A fitted model's guesses for possibly hypothetical materials (not calculations):

Task: estimate the ML-r2SCAN meta-GGA result for Cu2GaS3 (#9).
Answer: shear modulus G 31 GPa

Task: estimate the ML-r²SCAN with HSE06 band edges result for WSi2 on 3C-SiC(001) (remark: this method failed a lab check).
Answer: electron injection barrier 0.5 eV

Task: estimate the ML model of a dielectric-dependent hybrid + spin-orbit coupling result for NaSbO3/AgSbO3, strained to SrSnO3 (001) (remark: this method failed a lab check).
Answer: Ev(NaSbO3) - Ev(AgSbO3) -1.1 eV

Task: estimate the ML-r²SCAN+rVV10 result for AgYTe2 (#194) (absolute temperature 300 K).
Answer: lattice thermal conductivity κ_pure of isotopically pure material 1.0 W/m-K

Q: What does ML-r²SCAN+rVV10 give for a dilute Mn dopant in bismuth (#166)?
A: The heat of solution with respect to the pure elemental solute is 1.0 eV.

Task: estimate the ML-r2SCAN meta-GGA result for the Zn4B6O13 (110) surface (#217) (from the bulk band edges).
Answer: ionization potential (IP) 7.7 eV

Task: estimate the ML-r²SCAN with HSE06 band edges result for V3Ir on β-Ga2O3(100) (remark: this method failed a lab check).
Answer: electron injection barrier 0.3 eV

Task: estimate the ML-r²SCAN with hybrid band edges result for 1L-WSe2 covered by Si0.7Lu0.3O1.13N0.48 (remark: a learned potential made the glass; this method failed a lab check).
Answer: Ec(Si0.7Lu0.3O1.13N0.48) - Ec(WSe2) 1.8 eV

Task: estimate the ML-r²SCAN+rVV10 result for C10H11ClS2 (P-1).
Answer: predicted energy gap 2.6 eV

Q: What does ML-r²SCAN+U give for Mn2Mo3F10 (#36)?
A: The electron band mass is 0.7 mₑ.

Q: What does ML-HSE06 hybrid DFT give for CsPbPO4 (#62)?
A: The predicted energy gap is 5.2 eV.

Task: estimate the ML-HSE06 + spin-orbit coupling result for Al0.3125Ga0.6875As0.6875Sb0.3125/In0.375Ga0.625P on GaSb(001) (remark: this method failed a lab check).
Answer: Ec(In0.375Ga0.625P) - Ec(Al0.3125Ga0.6875As0.6875Sb0.3125) -0.1 eV

Q: What does ML-r²SCAN+rVV10 with HSE06 band edges give for the orthorhombic GeS(100)/cubic SrO(100) interface?
A: The Ev(GeS) - Ev(SrO) is 1.7 eV.

Task: estimate the ML-r²SCAN+rVV10 result for SrPt2BiP (#11).
Answer: heat of formation -0.8 eV per atom

Q: What does ML-r²SCAN+rVV10 with HSE06 band edges give for the cubic IrAs3(110)/InSe(0001) [P-6m2] interface?
A: The Ev(IrAs3) - Ev(InSe) is 1.5 eV.

Task: estimate the ML-r²SCAN+rVV10 with HSE06 band edges result for Ti(0001) on α-silicon nitride-structured Si3N4(10−10).
Answer: electron injection barrier 3.2 eV

Task: estimate the ML-HSE06 hybrid DFT result for Ba3PtZrSe2S4 (#9).
Answer: predicted energy gap 2.4 eV

Q: What does ML-r²SCAN+rVV10 with HSE06 band edges give for the orthorhombic Ca2Ga2O5(010)/rhombohedral Sr3P2O8(0001) interface?
A: The Ev(Ca2Ga2O5) - Ev(Sr3P2O8) is 0.2 eV.

Q: What does ML-r2SCAN meta-GGA give for Ge7PF32 (#189)?
A: The Drude plasma energy ħΩ_p is 0.6 eV.

Q: What does ML-r²SCAN+rVV10 with HSE06 band edges give for the cubic ScPd3(100)/orthorhombic Sr2Ge(100) interface (remark: this method failed a lab check)?
A: The electron injection barrier is 0.3 eV.

Task: estimate the ML-r2SCAN meta-GGA result for AgCdAlSe3 (#8).
Answer: ε∞ (r2SCAN) 6.4

Task: estimate the ML-r2SCAN meta-GGA result for GaIrS (Pmn21).
Answer: static k value 25

Q: What does ML-r2SCAN meta-GGA give for the SmCdGa (100) surface (#62)?
A: The work function Φ is 2.6 eV.

Task: estimate the ML-r²SCAN+rVV10 result for Sr3GeSe4 (#31).
Answer: effective mass (holes) 1.0 mₑ